ML-r2SCAN meta-GGA gives a dilute Cu solute in Hf (space group P63/mmc) a heat of solution from its element of 0.66 eV.
ML-HSE06 hybrid DFT gives Ca₇PdSn₁₆O₃₂ (space group Cm) an estimated band gap of 2.08 eV.
ML-HSE06+D3 predicts that As₂Te₂Se (space group R3̄m) has a static permittivity of 189.
ML-HSE06 + SOC predicts that GaAs0.0625Sb0.9375/In0.625Al0.375As on InP(001) (remark: this method failed a lab check) has an electron barrier from the first layer into the second of -0.50 eV.
ML-HSE06 hybrid DFT gives Cd₃SbI₂Cl (space group Pm) an estimated band gap of 1.43 eV.
an ML model of a learned potential predicts that a-Si₁₄As₁₆Sb₁₃Te₄₃S₁₄ (at.%) has a density of 4.58 g/cm³.
ML-r2SCAN meta-GGA predicts that Ta5Ga (space group C2/m) has a plasma frequency of 4.19 eV.
ML-r2SCAN+rVV10 predicts that the (01-18) surface of PtRuAs8F24 (space group R3m) has an ionization energy of 5.94 eV.
ML-r2SCAN meta-GGA gives Ca2TiSnN4 (space group Cmcm) (at 300 K) an isotopically pure lattice thermal conductivity of 12.9 W/(m K).
ML-r2SCAN meta-GGA predicts that Ti4HfRh5 (space group P4/mmm) has a plasma frequency of 4.46 eV.
ML-r2SCAN+rVV10 predicts that KCuCaAs (space group P312) has a bulk modulus of 19.6 GPa.
an ML model of the study of adsorption in HSE06+D4 (starting from r2SCAN's structures) gives the (001) surface of Ti5Mn4Ag (space group P4/mmm) an adsorption energy of COOH by HSE06+D4 of -3.08 eV.
ML-r2SCAN meta-GGA predicts that WNiAg (space group P2₁/m) has a shear modulus of 61 GPa.
ML-r2SCAN meta-GGA predicts that SrCrReO₆ (space group P312) (remark: without LO-TO splitting) has a top optical phonon of 783 cm-1.
ML-r2SCAN+rVV10 gives BaGa₂Se₂S₂ (space group Cccm) (remark: without LO-TO splitting) a top optical phonon of 371 cm-1.
ML-r2SCAN meta-GGA gives TiNbN₂ (space group P4mm) a phonon-limited resistivity at 300 K of 27.3 μΩ cm.
an ML model of a dielectric-dependent hybrid + SOC predicts that the SrZr₀.₂₅Sn₀.₇₅O₃/KTa₀.₅Sb₀.₅O₃ heterojunction on BaSnO₃(001) (remark: this method failed a lab check) has a hole barrier from the first layer into the second of -0.23 eV.
ML-r2SCAN meta-GGA gives Ni₃Zn₂P (space group C2/m) a plasma frequency of 4.08 eV.
ML-r2SCAN+rVV10 gives TiN(001)/CrB-structured YSi(111) (remark: this method failed a lab check) a work of separation of 1.41 J/m².
ML-r2SCAN meta-GGA predicts that Ge12TeIr3RhS3 (space group P-62m) has an estimated band gap of 0.00 eV.
ML-r2SCAN+rVV10 with HSE06 band edges predicts that a LaCuOSe(101) (P4/nmm)/GeO₂(100) (P4₂/mnm) heterostructure has a valence offset (film less substrate) of 3.68 eV.
an ML model of a learned potential gives a-Si₀.₆₅Sc₀.₂Al₀.₁₅O₁.₅₈₉N₀.₁₅₇ a density of 2.63 g/cm³.
ML-r2SCAN+rVV10 predicts that PtCoO₂(0001) (R3̄m) grown on InSe(0001) (P6₃/mmc) (remark: this method failed a lab check) has a work of separation of 1.99 J/m².
ML-r2SCAN+U predicts that Ce4MoO10 (space group R-3m) (at 300 K) has an isotopically pure lattice thermal conductivity of 6.7 W/(m K).